Estimated by a model fitted to DFT

the KCl (001)/Ni (001) interface was studied in ML-r2SCAN+rVV10 (remark: this method failed a lab check: a work of adhesion's change between two substrates), where its interfacial cleavage energy equals 0.5 J m-2.

tetragonal FePt (001) deposited on hexagonal Ti2AlC (0001) was studied in ML-r2SCAN+rVV10, where its work of separation (WoS) equals 5.2 J m-2.